| Compound | Space group | Functional | Refractive index n_c at 589 nm |
|---|---|---|---|
| Mg3Fe(BO3)3 | R-3, #148 | ML-r2SCAN+U shifted to the HSE06 gap | 1.8 |